Machine-learning estimates, not calculations

crystal  space group  system  functional  remark  result
ZnTe  F-43m  Ru migration by the interstitial mechanism, zinc-blende, charge 0  estimated r2SCAN  -  migration barrier 0.81 eV
diamond-cubic Ge  -  Sb–K defect pair (Sb_Ge–K_i)  surrogate HSE06  -  binding energy for neutral pair from neutral constituents (positive means attraction) -0.07 eV
bromellite (BeO)  -  B–In defect pair (BBe–InBe)  ML-predicted HSE06  shallow levels aren't counted  (4-/5-) transition level above the valence band 9.4 eV
HfZrO4  Pc  Be on Zr's site next to Ti on Hf's site, an ordered alloy  ML-HSE06  -  binding energy for Be_Zr′′ + Ti_Hf′′ ⇌ (Be_Zr-Ti_Hf)′′′′ (positive means attraction) -0.38 eV
cubic Y2O3  Ia-3  Ag on Y's site next to Mo on Y's site  ML-HSE06  -  binding energy for EF at the CBM (positive means attraction) -0.43 eV
baddeleyite-type HfO2  -  Ba–Fe defect pair (Ba_Hf–Fe_i)  surrogate HSE06  -  binding energy for Ba_Hf′ + Fe_i••• ⇌ (Ba_Hf-Fe_i)•• (positive means attraction) 1.85 eV
CuAu-I ordered InGaAs2  P-4m2  N on As's site next to Si on In's site, an ordered alloy  ML-estimated HSE06  shallow levels aren't counted  (1+/1-) transition level above the valence band 0.59 eV
4H-SiC  P63mc  Be on C's site next to Sc on Si's site  surrogate HSE06  -  binding energy for Be_C′ + Sc_Si′ ⇌ (Be_C-Sc_Si)′′ (positive means attraction) -0.08 eV
diamond cubic Si  -  vacancy–N defect pair (V_Si–N_i)  surrogate HSE06  -  binding energy for EF at the VBM (positive means attraction) 2.38 eV
cubic CaF2  Fm-3m  vacancy-mediated I diffusion on the F sublattice, fluorite-type, singly positive  estimated HSE06  -  migration barrier 2.25 eV
tetragonal SrTiO3  I4/mcm  Li–Na defect pair (LiSr–NaSr)  estimated HSE06  -  binding energy for Li_Sr× + Na_Sr′ + h⁺ ⇌ (Li_Sr-Na_Sr)× (positive means attraction) 0.12 eV
h-BN  P63/mmc  Li on B's site next to S on N's site  ML-HSE06  -  binding energy for Li_B× + S_N• ⇌ (Li_B-S_N)• (positive means attraction) 2.24 eV